AgGeFeTe4 (I-4); ML-r²SCAN+rVV10; mh: 0.85 mₑ
Ge₈H₆Cl₂HgN₄ (P2/c, No. 13); ML-r²SCAN+rVV10; mh: 1.08 mₑ
Li₄Al₃Te₆I (R3, No. 146); ML-r²SCAN; mh: 1.35 mₑ
RbBi(SO₄)₂ (R3̄, No. 148); ML-r²SCAN+rVV10; mh: 6.9 mₑ